Neural-network predictions for possibly hypothetical materials (not first-principles results):

When a GaSb0.375As0.625/Al0.4375In0.5625As heterostructure, coherently strained to (001)-oriented InP0.625Sb0.375 is calculated with ML-HSE06 + spin-orbit coupling (remark: this method failed a lab check), the VBO (GaAs0.625Sb0.375 − In0.5625Al0.4375As) is 0.56 eV.
We ran ML-HSE06 + spin-orbit coupling on a Ga0.25Al0.75N/ZnO heterostructure, coherently strained to (10−10)-oriented GaN (remark: this method failed a lab check) and found that its VBO (Al0.75Ga0.25N − ZnO) is -0.46 eV.
We ran ML-HSE06 + spin-orbit coupling on a Ga0.875Al0.125Sb/Ga0.375Al0.625Sb heterostructure, coherently strained to (001)-oriented AlSb (remark: this method failed a lab check) and found that its VBO (Al0.125Ga0.875Sb − Al0.625Ga0.375Sb) is 0.26 eV.
We ran ML-HSE06 + spin-orbit coupling on an In0.1875Ga0.8125As0.0625Sb0.9375/In0.6875Al0.3125As0.25P0.75 heterostructure, coherently strained to (001)-oriented InP (remark: this method failed a lab check) and found that its VBO (In0.1875Ga0.8125As0.0625Sb0.9375 − In0.6875Al0.3125As0.25P0.75) is 1.29 eV.
When CdS0.125Se0.875/ZnTe on InP(001) is calculated with ML-HSE06 + spin-orbit coupling (remark: this method failed a lab check), the VBO (CdS0.125Se0.875 − ZnTe) is -0.93 eV.
We ran ML-HSE06 + spin-orbit coupling on Si0.0625Ge0.9375/Si0.5Ge0.5 on Si(110) (remark: this method failed a lab check) and found that its VBO (Si0.0625Ge0.9375 − Si0.5Ge0.5) is 0.49 eV.
When an In0.125Al0.6875Ga0.1875N/Al0.875In0.125N heterostructure, coherently strained to (10−10)-oriented In0.375Al0.5Ga0.125N is calculated with ML-HSE06 + spin-orbit coupling (remark: this method failed a lab check), the VBO (In0.125Al0.6875Ga0.1875N − In0.125Al0.875N) is 0.12 eV.
We ran ML-HSE06 + spin-orbit coupling on a GaSb0.0625As0.9375/AlP0.125As0.875 heterostructure, coherently strained to (001)-oriented GaAs (remark: this method failed a lab check) and found that its VBO (GaAs0.9375Sb0.0625 − AlAs0.875P0.125) is 0.76 eV.